Formula & Space group & System & Method & Remark & Result \\
\hline
ThO$_2$(110) covered by V(110) & - & - & ML-r²SCAN+rVV10 with HSE06 band edges & - & Schottky barrier height for electrons 1.63 eV \\
Be$_2$GaGeSiN$_5$ & P2$_1$ & - & ML-r²SCAN & without LO-TO splitting & highest-frequency Γ mode without LO–TO splitting 919 cm^-1 \\
non-crystalline (Nb$_2$O$_5$)$_{0.54}$(Ta$_2$O$_5$)$_{0.32}$(Y$_2$O$_3$)$_{0.14}$ & - & - & ML-r²SCAN with HSE06's shift & a learned potential made the glass; this method failed a lab check & predicted optical band gap (Tauc) 4.33 eV \\
non-crystalline (Nb$_2$O$_5$)$_{0.647}$(TiO$_2$)$_{0.155}$(La$_2$O$_3$)$_{0.078}$(SiO$_2$)$_{0.121}$ & - & - & ML-r²SCAN+rVV10 & a learned potential made the glass & ρ 4.34 g cm⁻³ \\
non-crystalline (P$_2$O$_5$)$_{0.589}$(SnO$_2$)$_{0.387}$(In$_2$O$_3$)$_{0.024}$ & - & - & ML-r²SCAN+rVV10 & a learned potential made the glass & ρ 3.45 g cm⁻³ \\
a-Al2O3–ZrO2–Y2O3 (55.1 mol% Al2O3, 30.5 mol% ZrO2, 14.4 mol% Y2O3) & - & - & ML-r²SCAN+rVV10 & a learned potential made the glass & ρ 4.05 g cm⁻³ \\
CdSnF$_6$ & R$\bar{3}$ & Fe on the Sn site (Fe$_{\mathrm{Sn}}$), at the allowed chemical potentials that minimize its formation energy & ML-r²SCAN with HSE06 band edges & further charges may be stable & midgap formation energy 0.53 eV \\
a-SiO$_2$/a-HfO$_2$ interface with Cs–Eu oxide interlayer (cation ratio 50:50) & - & - & ML-r²SCAN & a learned potential made the glass; this method failed a lab check; the HfO2 is largely crystalline & ΔV$_{th}$ -1.329 V \\
CaYHf8In8Si4 & I4/mmm & - & ML-r²SCAN & - & formation energy -0.52 eV atom⁻¹ \\
MgZnAl & F$\bar{4}$3m & (3 3 1) surface & ML-r²SCAN+rVV10 & - & surface energy 0.98 J/m² \\
Pd$_2$RhO$_6$ & P4$_2$/mnm & - & ML-r²SCAN & - & bulk modulus B$_0$ 237 GPa \\
Cs$_3$AsS$_3$ & P2$_1$3 & - & ML-r²SCAN+rVV10 & - & Tr(κ$_L$)/3 of the isotopically pure material at 300 K (BTE, r2SCAN functional) 0.281 W m⁻¹ K⁻¹ \\
Zr(0001)/monolayer PtS$_2$ & - & - & ML-r²SCAN+rVV10 & - & W$_{ad}$ (unrelaxed) 5.17 J/m² \\
In$_9$P & P4/mmm & - & ML-r²SCAN & - & predicted E$_g$ 0.00 eV \\
In$_6$WO$_{12}$ & R$\bar{3}$ & Cl on the O site (Cl$_{\mathrm{O}}$) & ML-r²SCAN with HSE06 band edges & further charges may be stable & charge-state transition level (+/0) referenced to the VBM 3.59 eV \\
MgAl$_2$As$_2$ & R$\bar{3}$m & C on the As site (C$_{\mathrm{As}}$) & ML-HSE06 & further charges may be stable & charge-state transition level (0/-) referenced to the VBM 0.01 eV \\
Hf$_3$NbN$_4$ & I4/mmm & neutral N vacancy defect (Vac$_{\mathrm{N}}$), N-rich & ML-PBEsol & - & E$_{form}$ 2.08 eV \\
alpha-Ce(SO$_4$)$_2$·4H$_2$O & - & - & ML-r²SCAN+rVV10 & without LO-TO splitting & highest-frequency Γ mode without LO–TO splitting 3474 cm^-1 \\
CsSbSe$_4$ & P4/nbm & (0 0 1) surface & ML-r²SCAN & - & ionization potential 3.14 eV \\
ZnAl & P$\bar{1}$ & - & ML-r²SCAN & - & predicted E$_g$ 0.00 eV \\
Sr$_2$TaVO$_6$ & P2$_1$/c & at 300 kelvin & ML-r²SCAN+U & - & lattice thermal conductivity κ$_{pure}$ of isotopically pure material 4.5 W m⁻¹ K⁻¹ \\
C$_8$H$_{10}$GeN$_4$F$_6$S$_2$ & P$\bar{1}$ & - & ML-r²SCAN+rVV10 & without LO-TO splitting & highest-frequency Γ mode without LO–TO splitting 3322 cm^-1 \\
Th$_4$Ru$_7$Sb$_6$ & Im$\bar{3}$m & (1 1 0) surface & ML-r²SCAN+rVV10 & - & surface energy 1.68 J/m² \\
KPbSb2O7 & Imma & (010) surface & ML-r²SCAN & - & surface energy 0.81 J/m² \\